# Surrogate-model predictions (not simulated directly)

formula & space group & functional & remark & result \\
\hline
double-layer TaRuTe$_{4}$ & - & ML-r2SCAN+rVV10 & this method failed a lab check & separation energy per unit area 0.365 J m-2 \\
Co$_{8}$Ge & No. 148 & ML-DFT-PBEsol & - & intrinsic resistivity at 300 K 11.0 uOhm cm \\